1. Nb₂NiAs₃ (C2/m): ML-r2SCAN phonon-limited resistivity at 300 K 75 μΩ cm
2. CeThNi₄Ge₄ (P4/mmm): ML-r2SCAN phonon-limited resistivity at 300 K 31.1 μΩ cm